Estimated by a model fitted to DFT

Task: estimate the ML-estimated r²SCAN+rVV10 result for vanadium nitride (100) (Fm3̄m) with a titanium disilicide (111) (Fddd) overlayer.
Answer: work of interfacial separation 1.26 J/m^2

Q: What does ML-estimated r²SCAN+rVV10 give for ZrRu(111) (Pm3̄m) with a dititanium nitride (110) (P4₂/mnm) overlayer?
A: The work of interfacial separation is 4.53 J/m^2.

Task: estimate the ML-estimated r²SCAN+rVV10 result for the hafnium germanate (001)–platinum(001) interface (remark: this method failed a lab check: a work of adhesion's change between two substrates).
Answer: work of separation (WoS) 0.95 J/m^2

Task: estimate the ML-estimated r²SCAN+rVV10 result for Mo(110) on RuO2(101) (rutile structure) (remark: this method has passed no lab check, and failed one on pairs that react).
Answer: work of separation (WoS) 4.5 J/m^2

Task: estimate the ML-estimated r²SCAN+rVV10 result for P63/mmc Ru(0001) on Fm-3m LiCl(100) (remark: this method failed a lab check: work of separation).
Answer: work of interfacial separation 0.52 J/m^2

Task: estimate the ML-estimated r²SCAN+rVV10 result for I4/mmm OsAl2(110) on Fd-3m Ge(100).
Answer: work of interfacial separation 2.53 J/m^2

Task: estimate the ML-estimated r²SCAN+rVV10 result for Nb₄O₅(201) (P4₂/nmc) with an yttrium diboride (101̄0) (P6/mmm) overlayer.
Answer: work of interfacial separation 3.07 J/m^2

Task: estimate the ML-estimated r²SCAN+rVV10 result for aluminum(100) (Fm3̄m) with a niobium monoboride (111) (Cmcm) overlayer.
Answer: work of interfacial separation 3.67 J/m^2

Task: estimate the ML-estimated r²SCAN+rVV10 result for titanium nitride (100) (Fm3̄m) with an actinium(111) (Fm3̄m) overlayer.
Answer: work of interfacial separation 1.56 J/m^2

Q: What does ML-estimated r²SCAN+rVV10 give for P6/mmm SrPd5(11-21) on P63mc GaN(10-10) (remark: this method failed a lab check: work of separation)?
A: The work of interfacial separation is 2.29 J/m^2.

Task: estimate the ML-estimated r²SCAN+rVV10 result for sodium(111) (Im3̄m) with a discandium carbide (0001) (P3̄m1) overlayer.
Answer: work of interfacial separation 1.06 J/m^2

Q: What does ML-estimated r²SCAN+rVV10 give for Na(110) on Ta2Si(101) (CuAl2 structure) (remark: this method has passed no lab check, and failed one on pairs that react)?
A: The work of separation (WoS) is 1.21 J/m^2.

Q: What does ML-estimated r²SCAN+rVV10 give for P63/mmc GaSe(0001) on Fm-3m CaO(100)?
A: The work of interfacial separation is 0.36 J/m^2.

Q: What does ML-estimated r²SCAN+rVV10 give for Ir(001) on Ca-ended CaTiO3(010) (orthorhombic perovskite structure) (remark: this method failed a lab check: a work of adhesion's change between two substrates)?
A: The work of separation (WoS) is 1.82 J/m^2.

Q: What does ML-estimated r²SCAN+rVV10 give for I4/mcm Ta2B(001) on Pm-3m TiIr3(100)?
A: The work of interfacial separation is 6.14 J/m^2.

Task: estimate the ML-estimated r²SCAN+rVV10 result for the aluminum nitride (101̄0)–Pt₃Sn(111) interface (remark: this method failed its lab check).
Answer: work of separation (WoS) 2.47 J/m^2

Task: estimate the ML-estimated r²SCAN+rVV10 result for RbYS₂(101̄1) (R3̄m) with a dysprosium(0001) (P6₃/mmc) overlayer (remark: this method failed a lab check: work of separation).
Answer: work of interfacial separation 0.85 J/m^2

Q: What does ML-estimated r²SCAN+rVV10 give for cadmium telluride (110) (F4̄3m) with a nickel fluoride (110) (P4₂/mnm) overlayer?
A: The work of interfacial separation is 0.62 J/m^2.

Task: estimate the ML-estimated r²SCAN+rVV10 result for pentamolybdenum trisilicide (101) (I4/mcm) with a LaCu₂(101̄1) (P6/mmm) overlayer.
Answer: work of interfacial separation 2.84 J/m^2

Q: What does ML-estimated r²SCAN+rVV10 give for nickel germanide (001) (Pnma) with a TiW(110) (Fd3̄m) [bcc (110)] overlayer?
A: The work of interfacial separation is 3.7 J/m^2.

Task: estimate the ML-estimated r²SCAN+rVV10 result for CuPN₂(100) (I4̄2d) with a tungsten diphosphide (111) (Cmc2₁) overlayer (remark: this method failed a lab check: work of separation).
Answer: work of interfacial separation 2.44 J/m^2

Q: What does ML-estimated r²SCAN+rVV10 give for LaCd(111) (Pm3̄m) with a PrCd(111) (Pm3̄m) overlayer?
A: The work of interfacial separation is 2.26 J/m^2.

Q: What does ML-estimated r²SCAN+rVV10 give for molybdenum diselenide (0001) (P6₃/mmc) with a copper tantalum telluride (110) (P4̄3m) overlayer?
A: The work of interfacial separation is 0.3 J/m^2.

Task: estimate the ML-estimated r²SCAN+rVV10 result for YAg(111) (Pm3̄m) with a zirconium silicon sulfide (001) (P4/nmm) overlayer.
Answer: work of interfacial separation 1.5 J/m^2